Estimated by a model fitted to DFT

compound, space group, case, theory, result
SiC, F-43m, "vacancy-assisted Co on Si sites (with V_Si) carrying total charge 0, 3C", ML-predicted r2SCAN, long-range migration barrier 4.32 eV
ZrO2, -, "Zn in interstitial configuration in the +2 charge state, monoclinic", ML-estimated HSE06, activation energy for migration 2.14 eV